In(101)/Al-ended 211 MAX-type Ti2AlC(0001) stack by ML-r²SCAN+rVV10 (remark: this method failed a lab check) → W_sep 1.49 J m⁻²